- glassy Si₂₂.₆Zr₉.₁B₂O₆₆.₃: ML-r²SCAN+rVV10 (remark: a learned potential made the glass) Young's modulus 67 GPa
- amorphous Al80Sc20 oxide: ML-r²SCAN+rVV10 (remark: a learned potential made the glass) Young's modulus 150 GPa
- glassy indium-titanium-sulfur (32 at.% In, 24 at.% Ti and 44 at.% S): ML-r²SCAN+rVV10 (remark: a learned potential made the glass) Young's modulus 51.7 GPa
- glassy germanium-tellurium-selenium (60 at.% Ge, 33 at.% Te and 7 at.% Se): ML-r²SCAN+rVV10 (remark: a learned potential made the glass) Young's modulus 38.4 GPa